Within ML-r2SCAN with hybrid band edges, Si3Ge with a Sr0.9Hf0.1O1.1 overlayer (remark: a learned potential made the glass; this method failed a lab check) is found to have a conduction band offset (barrier for electrons) of 1.17 eV.
Within ML-DFT-r2SCAN, KYbO2 (#14) (temp. 300 K) is found to have a lattice thermal conductivity κl in the absence of isotopic disorder of 4.9 W/mK.